Surrogate-model predictions for known or invented materials (not first-principles results):

- TmMoO$_4$F in C2/m, $\mathrm{H_{i}}$: ML-r2SCAN with HSE06 band edges (remark: further charges may be stable; 4f levels left out) (0/-) acceptor level above the valence band 4.97 eV
- Mg2HgZnSe4 in I-42m, Na on Mg's site: ML-r2SCAN+rVV10 with HSE06 band edges (remark: further charges may be stable) (0/-) acceptor level above the valence band 0.52 eV
- PdHfTe2 in P21/c, Se on Te's site: ML-r2SCAN with HSE06 band edges (remark: further charges may be stable) (0/-) acceptor level above the valence band 0.98 eV
- Al$_6$SiGeSb$_2$Te$_8$Se in P31m, $\mathrm{V_{Al}}$: ML-DD-RSH-CAM (remark: further charges may be stable) (0/-) acceptor level above the valence band 0.46 eV
- Ba$_3$Sn$_2$P$_4$ in P2$_1$/c, $\mathrm{Ge_{P}}$: ML-r2SCAN+rVV10 with HSE06 band edges (remark: further charges may be stable) (0/-) acceptor level above the valence band 0.61 eV
- MgGe$_2$O$_5$ in P$\bar{1}$, $\mathrm{Al_{Ge}}$: ML-HSE06 (remark: further charges may be stable) (0/-) acceptor level above the valence band 1.02 eV
- Cs$_3$NSeO$_3$ in R3c, $\mathrm{N_{O}}$: ML-r2SCAN with HSE06 band edges (remark: further charges may be stable) (0/-) acceptor level above the valence band 2.67 eV
- Ag$_2$BeGeSe$_4$ in I$\bar{4}$, $\mathrm{N_{Se}}$: ML-HSE06 (remark: further charges may be stable) (0/-) acceptor level above the valence band 0.10 eV
- Mg$_3$Al$_9$SnGe$_2$N$_{15}$ in Pmn2$_1$, $\mathrm{N_{Al}}$: ML-HSE06 (remark: further charges may be stable) (0/-) acceptor level above the valence band 2.61 eV
- Cu$_2$InBSe$_4$ in I$\bar{4}$, $\mathrm{Se_{In}}$: ML-r2SCAN with HSE06 band edges (remark: further charges may be stable) (0/-) acceptor level above the valence band 0.88 eV
- Ag$_2$SnTe$_2$S in Cmc2$_1$, $\mathrm{Si_{Te}}$: ML-HSE06 (remark: further charges may be stable) (0/-) acceptor level above the valence band 0.41 eV
- GdN in P4$_2$/mnm, $\mathrm{N_{Gd}}$: ML-r2SCAN with HSE06 band edges (remark: further charges may be stable) (0/-) acceptor level above the valence band 1.05 eV
- CuKZrSe3 in Cmcm, K vacancy: ML-r2SCAN with HSE06 band edges (remark: further charges may be stable) (0/-) acceptor level above the valence band 0.00 eV
- Ag$_2$HfF$_6$ in P$\bar{6}$2m, $\mathrm{S_{F}}$: ML-r2SCAN with HSE06 band edges (remark: further charges may be stable) (0/-) acceptor level above the valence band 2.52 eV
- Sr$_2$(NO$_3$)(OH)$_3$ in P$\bar{6}$2m, $\mathrm{F_{O}}$: ML-r2SCAN with HSE06 band edges (remark: further charges may be stable) (0/-) acceptor level above the valence band 2.48 eV
- Ba$_3$Sr$_3$Sb$_2$N$_2$ in P6$_3$/mmc, $\mathrm{V_{Sr}}$: ML-r2SCAN+rVV10 with HSE06 band edges (remark: further charges may be stable) (0/-) acceptor level above the valence band 0.00 eV